Estimates for ideal, clean interfaces

YbPd(111) covered by Ni(111)
functional: ML-estimated r2SCAN+rVV10
ideal work of separation: 3.2 J/m2